Estimated by a model fitted to DFT

- ZnTe [F-43m], Li on Zn's site next to O on Te's site: estimated HSE06 equilibrium binding energy at the conduction band's bottom 0.56 eV
- α-Al2O3 [R-3c], N occupying one O site directly beside an interstitial Mn atom: estimated HSE06 binding energy for N_O(-1) + Mn_i(+1) → N_O–Mn_i(0) 1.24 eV
- 4H-SiC [P63mc], interstitial F with one Bi atom in place of a host Si atom as its nearest neighbour: estimated HSE06 binding energy of the complex formed via Bi_Si(-1) + F_i(-1) → Bi_Si–F_i(-2) 0.12 eV
- wurtzite ZnO, Cu on Zn's site next to Mn on Zn's site: surrogate HSE06 fixed-charge binding energy for Cu_Zn(0) + Mn_Zn(0) → Cu_Zn–Mn_Zn(0) 0.24 eV
- β-Si3N4 [P63/m], Sn at a site normally held by Si with an extra Cr atom between lattice sites as its nearest neighbour: surrogate HSE06 binding energy with pair and constituents neutral 0.85 eV
- litharge-type SnO, C substituting for Sn beside B in place of one Sn atom: ML-HSE06 energy lowering upon pairing, B_Sn(+1) + C_Sn(+2) → B_Sn–C_Sn(+3) 0.6 eV
- monoclinic ZrO2, In_Zr-W_Zr pair: surrogate HSE06 binding energy of the neutral pair 3.26 eV
- cubic diamond (C), silicon replacing a carbon atom next to an extra, interstitial beryllium atom: ML-estimated HSE06 binding energy for Si_C(0) + Be_i(+1) → Si_C–Be_i(+1) -0.11 eV
- wurtzite GaN [P63mc], Ge at a site normally held by Ga and the Co interstitial on neighbouring sites: estimated HSE06 charge-neutral pair binding energy -0.36 eV
- wurtzite AlN, Zn at a site normally held by Al and the C_N substitutional defect on neighbouring sites: ML-estimated HSE06 binding energy (positive if they attract) (C_N(0) + Zn_Al(-1) → C_N–Zn_Al(-1)) 0.51 eV
- MgO [Fm-3m], Lu_Mg-Sc_Mg complex: ML-predicted HSE06 energy lowering upon pairing, Lu_Mg(0) + Sc_Mg(0) → Lu_Mg–Sc_Mg(0) 0.6 eV
- monoclinic HfO2, nearest-neighbor pair of P at an O site and Lu in place of one Hf atom: ML-HSE06 binding energy (positive if they attract) (Fermi level at the host's own trapped hole's level) 1.33 eV